Calculated results with some random noise added

{"formula": "hafnon, HfSiO4", "case": "nearest-neighbour pair of Si substituting for Hf and the Ti_Hf substitutional defect", "xc": "approximate HSE06", "remark": "Si_Hf–Ti_Hf(-4) may not be converged", "fixed-charge binding energy for Si_Hf(-2) + Ti_Hf(-2) → Si_Hf–Ti_Hf(-4) [eV]": -0.88}
{"formula": "rutile SnO2", "case": "Nb on Sn's site next to Zn on Sn's site", "xc": "approximate HSE06", "neutral complex dissociation energy [eV]": 2.98}
{"formula": "baddeleyite (ZrO2)", "case": "Hf atom occupying a Zr site next to La on the Zr site", "xc": "approximate HSE06", "remark": "the host may rearrange around Hf_Zr–La_Zr(+1); the host may rearrange around La_Zr(+1)", "charge-conserving binding energy for Hf_Zr(0) + La_Zr(+1) → Hf_Zr–La_Zr(+1) [eV]": 0.05}
{"formula": "hexagonal BN", "case": "complex of the N monovacancy and O occupying one N site at nearest-neighbour separation", "xc": "approximate HSE06", "remark": "O_N–v_N(+1) has rearranged away from the named sites; O_N–v_N can rearrange into a lower defect", "binding energy of the neutral pair [eV]": -0.7}
{"formula": "diamond", "case": "N_C substitutional defect paired with one O atom in place of a host C atom at nearest-neighbour distance", "xc": "approximate HSE06", "binding energy for all-neutral constituents [eV]": 4.43}
{"formula": "θ-Al2O3", "case": "nearest-neighbor pair of a Hf_Al substitution and F on the O site", "xc": "approximate HSE06", "binding energy (positive if they attract) (Fermi level at the valence band's top) [eV]": -0.95}
{"formula": "monoclinic HfO2", "case": "nearest-neighbour configuration of a vacancy left by a missing O atom and a single O vacancy", "xc": "approximate HSE06", "binding energy (positive if they attract) (v_O(-1) + v_O(0) → v_O–v_O(-1)) [eV]": 0.79}
{"formula": "wurtzite GaN", "sg": "P63mc", "case": "Ca_Ga-Sc_Ga pair", "xc": "approximate HSE06", "binding energy for E_F pinned at the valence band's top [eV]": -0.25}
{"formula": "4H-SiC", "case": "F occupying one C site directly beside P at a site normally held by C", "xc": "approximate HSE06", "fixed-charge binding energy for F_C(0) + P_C(+1) → F_C–P_C(+1) [eV]": 1.12}
{"formula": "wurtzite ZnO", "case": "substitutional N on the O site with the Li_i defect as its nearest neighbour", "xc": "approximate HSE06", "binding energy (positive if they attract) (N_O(-1) + Li_i(+1) → N_O–Li_i(0)) [eV]": 0.75}
{"formula": "c-Si", "case": "complex of C on the Si site and a Cu atom at an interstitial site", "xc": "approximate HSE06", "association energy for C_Si(0) + Cu_i(+1) → C_Si–Cu_i(+1) [eV]": 0.07}
{"formula": "β-Ga2O3", "case": "Be_Ga substitution next to a H interstitial", "xc": "approximate HSE06", "binding energy (positive if they attract) (Fermi level at the conduction band's bottom) [eV]": 1.29}